Estimates for ideal, clean interfaces

[surrogate r²SCAN+rVV10] cubic VRh3(100)/cubic Ta(110) junction: work of separation (WoS) = 5.9 J m⁻²
[surrogate r²SCAN+rVV10] Pb(001)/Zr-terminated aluminium diboride-type ZrB2(0001) (remark: this method has passed no lab check, and failed one on pairs that react): interfacial cleavage energy = 2.48 J m⁻²